At the ML-r2SCAN+rVV10 level, amorphous Hf49Fe23Ge22La6 oxynitride with 42% N (remark: a learned potential made the glass) shows a mass density of 7.8 g/cm³.
At the ML-r2SCAN+rVV10 level, K₃₂Sb₄Si₄Te₆₀ glass (remark: a learned potential made the glass) shows a mass density of 4.8 g/cm³.
At the ML-r2SCAN+rVV10 level, W₀.₉Ge₀.₁O₂.₉ glass (remark: a learned potential made the glass) shows a mass density of 5.2 g/cm³.
According to ML-r2SCAN+rVV10, amorphous Ni71Ca29 oxynitride with 52% N (remark: a learned potential made the glass) has a mass density of 4.7 g/cm³.
At the ML-DFT (r2SCAN) level, glassy B₂₇Co₁₄Fe₅₁Ta₈ (remark: a learned potential made the glass) shows a mass density of 8.7 g/cm³.
According to ML-r2SCAN+rVV10, Nb₂O₅-WO₃-La₂O₃ glass (36.2 mol% Nb₂O₅ and 21.3 mol% La₂O₃, balance WO₃) (remark: a learned potential made the glass) has a mass density of 5.3 g/cm³.
At the ML-DFT (r2SCAN) level, amorphous Fe48B52 (remark: a learned potential made the glass) shows a mass density of 6.5 g/cm³.
At the ML-r2SCAN+rVV10 level, Al₂O₃/Nb₂O₅/SrO-doped TiO₂ glass (15.5 mol% Al₂O₃, 3.6 mol% Nb₂O₅ and 2.4 mol% SrO) (remark: a learned potential made the glass) shows a mass density of 3.8 g/cm³.
At the ML-r2SCAN+rVV10 level, Ta₂O₅-ZnO-GeO₂ glass (36.1 mol% Ta₂O₅ and 8.2 mol% GeO₂, balance ZnO) (remark: a learned potential made the glass) shows a mass density of 7.0 g/cm³.
According to ML-r2SCAN+rVV10, SnO₂-SiO₂-Bi₂O₃ glass (23.5 mol% SiO₂ and 7 mol% Bi₂O₃, balance SnO₂) (remark: a learned potential made the glass) has a mass density of 5.9 g/cm³.
At the ML-DFT (r2SCAN) level, glassy Ti₄₇Y₅₃ (remark: a learned potential made the glass) shows a mass density of 4.4 g/cm³.
According to ML-r2SCAN+rVV10, amorphous In29Te71 (remark: a learned potential made the glass) has a mass density of 5.7 g/cm³.
At the ML-r2SCAN+rVV10 level, amorphous Ga32Se68 (remark: a learned potential made the glass) shows a mass density of 4.6 g/cm³.
At the ML-r2SCAN+rVV10 level, Al₂O₃-GeO₂-HfO₂ glass (30.7 mol% Al₂O₃ and 9.2 mol% HfO₂, balance GeO₂) (remark: a learned potential made the glass) shows a mass density of 4.3 g/cm³.
At the ML-r2SCAN+rVV10 level, SrO-TiO₂ glass (50 mol% TiO₂, balance SrO) (remark: a learned potential made the glass) shows a mass density of 4.1 g/cm³.
According to ML-r2SCAN+rVV10, amorphous Ir49Y43Sr8 oxide (remark: a learned potential made the glass) has a mass density of 7.1 g/cm³.
According to ML-r2SCAN+rVV10, Ge₂₁Sb₃₅Se₄₄ glass (remark: a learned potential made the glass) has a mass density of 5.2 g/cm³.
According to ML-DFT (r2SCAN), glassy B₁₀Co₁₁Ga₇₉ (remark: a learned potential made the glass) has a mass density of 6.3 g/cm³.
At the ML-DFT (r2SCAN) level, glassy Nb₁₈Zn₈₂ (remark: a learned potential made the glass) shows a mass density of 7.5 g/cm³.
At the ML-r2SCAN+rVV10 level, S₂₈Se₃₆Si₃₆ glass (remark: a learned potential made the glass) shows a mass density of 2.6 g/cm³.
At the ML-r2SCAN+rVV10 level, amorphous Si64Ge19B17 oxide (remark: a learned potential made the glass) shows a mass density of 2.5 g/cm³.
At the ML-r2SCAN+rVV10 level, BaO-In₂O₃-SnO₂-Ga₂O₃ glass (24.4 mol% SnO₂, 12.8 mol% In₂O₃ and 3.5 mol% Ga₂O₃, balance BaO) (remark: a learned potential made the glass) shows a mass density of 5.9 g/cm³.
At the ML-r2SCAN+rVV10 level, La₂O₃-SnO₂-SiO₂-HfO₂ glass (21.5 mol% SnO₂, 15.4 mol% SiO₂ and 9.2 mol% HfO₂, balance La₂O₃) (remark: a learned potential made the glass) shows a mass density of 6.2 g/cm³.
At the ML-r2SCAN+rVV10 level, Si₀.₆₇Hf₀.₃₃O₂ glass (remark: a learned potential made the glass) shows a mass density of 4.3 g/cm³.
According to ML-r2SCAN+rVV10, As₂₄Hf₂₄Sb₁₉Te₃₃ glass (remark: a learned potential made the glass) has a mass density of 7.2 g/cm³.
According to ML-r2SCAN+rVV10, Hf₁₁La₁₉Se₇₀ glass (remark: a learned potential made the glass) has a mass density of 6.3 g/cm³.
According to ML-r2SCAN+rVV10, Se₁₃Te₆₇Zn₂₀ glass (remark: a learned potential made the glass) has a mass density of 5.5 g/cm³.
According to ML-r2SCAN+rVV10, Al₀.₇Y₀.₃OxNy glass (N/(N+O) = 0.54) (remark: a learned potential made the glass) has a mass density of 3.8 g/cm³.
According to ML-r2SCAN+rVV10, Si₀.₇B₀.₃OxNy glass (N/(N+O) = 0.22) (remark: a learned potential made the glass) has a mass density of 2.2 g/cm³.
At the ML-r2SCAN+rVV10 level, Si₀.₄₉Zr₀.₃₂Ti₀.₁₉O₂ glass (remark: a learned potential made the glass) shows a mass density of 3.5 g/cm³.
According to ML-r2SCAN+rVV10, amorphous Y59Bi24Ba17 oxide (remark: a learned potential made the glass) has a mass density of 6.0 g/cm³.
At the ML-r2SCAN+rVV10 level, Ge₁₂Mg₂₉Sb₁₃Se₄₆ glass (remark: a learned potential made the glass) shows a mass density of 4.4 g/cm³.